Estimated by a model fitted to DFT

Crystal & Symmetry & Case & Method & Remark & Result \\
\hline
wurtzite zinc oxide & P6$_{3}$mc, no. 186 & zinc-site aluminum adjacent to chromium in an interstitial position & ML-HSE06 hybrid DFT & shallow levels aren't counted & (+2/+1) CTL above the VBM 1.79 eV \\
beta-gallium(III) oxide & C2/m, no. 12 & gallium-site indium adjacent to gallium-site tungsten & estimated HSE06 hybrid DFT & shallow levels aren't counted & (+1/0) CTL above the VBM 3.54 eV \\
Co & P63/mmc & B migration by the vacancy mechanism, hcp, on Co's site, paired with a vacancy of Co & ML-estimated r2SCAN meta-GGA & - & migration barrier 0.85 eV \\
zinc-blende GaAs & F-43m & Fe on Ga's site next to Te on As's site & ML-estimated HSE06 hybrid DFT & - & association energy ((Fe$_{Ga}$-Te$_{As}$)$^{+1}$ from Fe$_{Ga}^{0}$ + Te$_{As}^{+1}$, positive if bound) 0.2 eV \\
4H-silicon carbide & - & silicon-site beryllium adjacent to silicon-site vanadium & ML-estimated HSE06 hybrid DFT & - & association energy ((Be$_{Si}$-vanadium$_{Si}$)$^{-2}$ from Be$_{Si}^{-2}$ + vanadium$_{Si}^{0}$, positive if bound) 0.31 eV \\
wurtzite AlN & P63mc & Si on N's site next to interstitial Li & estimated HSE06 hybrid DFT & shallow levels aren't counted & (+1/0) CTL above the VBM 1.98 eV \\
HfO2 & Pca21 & S migration by the interstitial mechanism, polar orthorhombic, charge 0 & estimated HSE06 hybrid DFT & - & migration barrier 1.02 eV \\
GeO2 & P42/mnm & H migration by the interstitial mechanism, rutile, charge -1 & surrogate HSE06 hybrid DFT & - & migration barrier 0.73 eV \\
zinc-blende Si$_{0.5}$Ge$_{0.5}$ & - & silicon-site antimony adjacent to iron in an interstitial position, modeled as an ordered alloy & estimated HSE06 hybrid DFT & - & association energy ((Sb$_{Si}$-Fe$_{i}$)$^{+1}$ from Sb$_{Si}^{+1}$ + Fe$_{i}^{0}$, positive if bound) 0.05 eV \\
zircon (ZrSiO$_{4}$) & - & silicon-site germanium adjacent to oxygen-site nitrogen & estimated HSE06 hybrid DFT & - & association energy ((Ge$_{Si}$-N$_{O}$)$^{+4}$ from Ge$_{Si}^{0}$ + N$_{O}^{+4}$, positive if bound) 0.57 eV \\
monoclinic zirconium dioxide & P2$_{1}$/c, no. 14 & oxygen-site fluorine adjacent to potassium in an interstitial position & ML-HSE06 hybrid DFT & - & association energy (Fermi level at the host's own trapped hole's level, positive if bound) -0.11 eV \\
orthorhombic nickel monosilicide & - & Vac$_{Si}$-mediated Se$_{Si}$ diffusion & surrogate r2SCAN meta-GGA & - & migration barrier 1.67 eV \\
zinc-blende indium phosphide & F-43m, no. 216 & indium-site lithium adjacent to indium-site silicon & estimated HSE06 hybrid DFT & - & association energy ((Li$_{In}$-Si$_{In}$)$^{0}$ from Li$_{In}^{-1}$ + Si$_{In}^{+1}$, positive if bound) 0.44 eV \\
TiSi2 & Fddd & Zn migration by the vacancy mechanism, C54, on Si's site, paired with a vacancy of Si & surrogate r2SCAN meta-GGA & - & migration barrier 1.09 eV \\
fcc silver & - & Vac$_{Ag}$-mediated P$_{Ag}$ diffusion & ML-estimated r2SCAN meta-GGA & - & migration barrier 0.51 eV \\
sphalerite (zinc sulphide) & - & zinc-site iron adjacent to hydrogen in an interstitial position & surrogate HSE06 hybrid DFT & - & association energy ((Fe$_{Zn}$-H$_{i}$)$^{-1}$ from Fe$_{Zn}^{0}$ + H$_{i}^{-1}$, positive if bound) 0.47 eV \\